Rough figures, taken from calculations and perturbed at random

monoclinic ZrO2, Ge occupying one Zr site and Ge on the Zr sublattice side by side by approximate HSE06 => E_B (neutral) 0.3 eV